Properties predicted by machine learning for materials that may not exist:

tetragonal PdRh2Ta (P4/mmm) / ML-r2SCAN / incompressibility 264 GPa